compound  symmetry  functional  unscreened intraband plasma energy [eV]
LaHf2Ga5  Immm  ML-DFT (r2SCAN)  3.76
Zr₄Nb₂GeTe₂O₄  I4̄m2  ML-r2SCAN+rVV10  3.00
MnVSrC  P63mc  ML-DFT (r2SCAN)  2.27
CaZnGe2  P4/mmm  ML-DFT (r2SCAN)  7.59